crystal, space group, case, theory, remark, estimated band gap at the surface [eV]
Fr2ZrBr6, Fm-3m, (110) surface, ML-r2SCAN+rVV10, -, 3.12
Sr(NH3)(BH4)2, Pnma, (001)-oriented surface, ML-DFT (r2SCAN), -, 6.07
Ga2Sb3As3Se12, I4mm, (110)-oriented surface, ML-DFT (r2SCAN), -, 0.78
intermetallic Sr3SnBi3, P2_1/c, (100)-oriented surface, ML-r2SCAN+rVV10, -, 0.40
ThSn2O6 (thorium tin oxide), C2/c, (110)-oriented surface, ML-DFT (r2SCAN), -, 2.91
Rb2Se2O7, P-1, (010)-oriented surface, ML-DFT (r2SCAN), -, 4.01
Cs10Nd14U7Si4Te38, P1, (-311)-oriented surface, ML-DFT (r2SCAN), 4f levels left out, 0.24
AgTeS2, I-42d, (110)-oriented surface, ML-DFT (r2SCAN), -, 0.55
MgNiF4 (magnesium nickel fluoride), Cmmm, (100)-oriented surface, ML-r2SCAN+U, -, 4.49
Sr3Ca3Ce2Th2Ti2N12, P2_1/c, (011)-oriented surface, ML-DFT (r2SCAN), -, 0.70
Ba4InSbO8, Cmmm, (101)-oriented surface, ML-DFT (r2SCAN), -, 2.53
Ba2N7Br, P2_1/m, (100)-oriented surface, ML-r2SCAN+rVV10, -, 3.94
CoTaO4 (cobalt tantalum oxide), Cmmm, (010)-oriented surface, ML-DFT (r2SCAN), -, 0.80
SrBiO3 (strontium bismuth oxide), C2/m, (001)-oriented surface, ML-DFT (r2SCAN), -, 0.43
InF3 (indium fluoride), Pnma, (102)-oriented surface, ML-DFT (r2SCAN), -, 3.36
Li2MnTcH12 (lithium manganese technetium hydride), R3c, (10-11)-oriented surface, ML-DFT (r2SCAN), -, 1.64
Ca3P6O6N8, P-3, (10-10)-oriented surface, ML-DFT (r2SCAN), -, 3.57
Ta2NbO8 (tantalum niobium oxide), C2/m, (010)-oriented surface, ML-DFT (r2SCAN), -, 1.10
Cs2Al2Si3O10, Fdd2, (010)-oriented surface, ML-r2SCAN+rVV10, -, 4.01
MgIn2SnAs4 (magnesium indium tin arsenide), I-42m, (102)-oriented surface, ML-r2SCAN+rVV10, -, 0.52
BiCl3 (bismuth chloride), Pnma, (011)-oriented surface, ML-DFT (r2SCAN), -, 3.73
MgTi2O5 (magnesium titanium oxide), C2/m, (11-1)-oriented surface, ML-DFT (r2SCAN), -, 2.57
PtB2S4O16, P-1, (001)-oriented surface, ML-r2SCAN+rVV10, -, 2.83
RaBi2O6 (radium bismuth oxide), P6_3/mcm, (10-10)-oriented surface, ML-DFT (r2SCAN), -, 1.36
K3BAs2, C2/c, (001) surface, ML-r2SCAN+rVV10, -, 1.59
Nd7S6Cl9, P2/c, (010)-oriented surface, ML-r2SCAN+rVV10, 4f levels left out, 2.31
La3CoAlS7 (lanthanum cobalt aluminum sulfide), P6_3, (10-10)-oriented surface, ML-DFT (r2SCAN), -, 0.73
Ba3ZnRu2O9, P63/mmc, (10-10) surface, ML-DFT (r2SCAN), -, 0.90
BeCdS2 (beryllium cadmium sulfide), Pna2_1, (010)-oriented surface, ML-r2SCAN+rVV10, -, 2.98
BeSi4OsRu2, Cm, (111)-oriented surface, ML-DFT (r2SCAN), -, 0.04
AgNb2Ti3O12 (silver niobium titanium oxide), P-1, (010)-oriented surface, ML-r2SCAN+U, -, 0.60
Ho(SO3)Cl, Pnma, (010)-oriented surface, ML-DFT (r2SCAN), 4f levels left out, 5.08